Machine-learning estimates for real and hypothetical materials (not simulated directly)

Crystal; Symmetry; System; Functional; Remark; Result
tetragonal Cu2Pd3V(212) surface; P4/mmm; -; ML-r²SCAN; -; surface energy 1.8 J/m2
β-Ga1.75Al0.25O3/β-Al1.25In0.25Ga0.5O3 heterojunction on β-Ga2O3(001); -; -; an ML model of a dielectric-dependent hybrid+SOC; this method failed a lab check; hole barrier from the first layer into the second 0.2 eV
SiSbSe glass (atomic ratio Si:Sb:Se = 29:37:34); -; -; ML-r2SCAN with HSE06's shift; "a learned potential made the glass; this method failed a lab check"; predicted Tauc gap 0.8 eV
tetragonal Mg2O4Ti; I4/mmm; Al on the Ti site (Al_Ti); ML-HSE; further charges may be stable; transition level above valence band (0/-1) 0.5 eV
monolayer PbI2 on Ti3C2Cl2; -; -; ML-r2SCAN+rVV10; -; unrelaxed work of separation 0.2 J/m²
tetragonal LaNRhSi; P4/nmm; -; ML-r²SCAN; -; predicted band gap 0.0 eV
In0.0625Al0.9375As0.0625P0.9375/GaP on InP(001); -; -; ML-HSE06+SOC; this method failed a lab check; electron barrier from the first layer into the second 0.0 eV
orthorhombic NSiY3; Cmcm; -; ML-r²SCAN; -; formation energy -1.1 eV/atom
triclinic Hf3In2K6Mg2Se6Te8; P-1; -; ML-r2SCAN+rVV10; -; shear modulus 15 GPa
amorphous Ge35Ga14Sb11Te40; -; -; ML-r2SCAN+rVV10; a learned potential made the glass; Young's modulus 36 GPa
orthorhombic Al2LuO6Y(010) surface; Pmn2_1; -; ML-r²SCAN; -; adsorption energy of F by r2SCAN -0.2 eV
cubic Bi2Se4Zn; Fd-3m; -; ML-HSE; -; predicted band gap 0.9 eV